Within ML-r²SCAN + SOC, Na3Se4 (space group C2, No. 5) is found to have a magnitude of the valence-band spin splitting of 11.7 meV.
Sn13H12F2N4OPb (space group P-1, No. 2) was studied in ML-r²SCAN + SOC, where its magnitude of the valence-band spin splitting equals 0.0 meV.
NaH2Cl3 (space group C2/c, No. 15) was studied in ML-r²SCAN + SOC, where its magnitude of the valence-band spin splitting equals 0.0 meV.
C8H7ClFAuO (space group Cc) was studied in ML-r²SCAN + SOC, where its magnitude of the valence-band spin splitting equals 6.6 meV.